Estimates for ideal, clean interfaces

crystal & theory & remark & work of separation W$_{sep}$ [J m⁻²] \\
\hline
Fm-3m Co2FeGa(111) on Cmcm ZrTe5(010) & ML-estimated r2SCAN+rVV10 & - & 1.62 \\
orthorhombic HfSi (001)/monoclinic Sc$_{2}$Si$_{2}$O$_{7}$ (110) junction & ML-estimated r2SCAN+rVV10 & this method failed a lab check: work of separation & 1.17 \\